Machine-learning estimates, not calculations

Si2N2O (space group Cmc21), Ge on Si's site next to Y on Si's site by surrogate HSE (remark: shallow levels aren't counted) -> transition level ε(-/0) measured from the VBM 1.41 eV
2H-molybdenum disulphide (space group P63/mmc, #194), (Ca(Mo)–Ta(Mo)) defect complex by surrogate HSE (remark: shallow levels aren't counted) -> transition level ε(2-/-) measured from the VBM 0.72 eV
α-quartz silica (space group P3221, #154), (Cd(Si)–K(i)) defect complex by ML-HSE -> pairing energy (positive means attraction) for (Cd(Si)–K(i))^{+} from Cd(Si)^{0} + K(i)^{+} 1.09 eV
hafnia (space group Pca21, #29), diffusion of interstitial indium, polar orthorhombic, charge state +3 by estimated HSE -> migration barrier 2.19 eV
HfZrO4 (space group Pc), Al on Zr's site next to W on Zr's site, an ordered alloy by estimated HSE -> pairing energy (positive means attraction) for Fermi energy at mid-gap 0.64 eV
zincblende SiGe, (C(Si)–H(Ge)) defect complex, ordered alloy by ML-HSE -> pairing energy (positive means attraction) for Fermi energy at the conduction band edge -0.17 eV
IGZO (space group P2/m, #10), (Be(Zn)–F(i)) defect complex, ordered alloy by ML-predicted HSE (remark: shallow levels aren't counted) -> transition level ε(-/0) measured from the VBM 1.24 eV
lanthana (space group P-3m1, #164), diffusion of interstitial tin, hexagonal, charge state +2 by surrogate r²SCAN -> migration barrier 1.43 eV